A fitted model's guesses for real and hypothetical materials:

crystal, symmetry, functional, result
Zn₄CdS₅, "I4̄, no. 82", ML-DFT-r2SCAN, modulus of rigidity (G) 30.5 GPa
GaAg₂YS₄, "Imm2, no. 44", ML-r²SCAN+rVV10, CBM effective mass 0.28 m_e